# Learned estimates of DFT results for real and hypothetical materials

We ran ML-r²SCAN+rVV10 on barium phosphide (Ba3P2) in I-42d and found that its static dielectric constant κ is 24.5.
When Zr2CHf in P63/mmc is calculated with ML-r2SCAN meta-GGA, the average linear thermal expansion coefficient at room temperature is 6.2 10⁻⁶/K.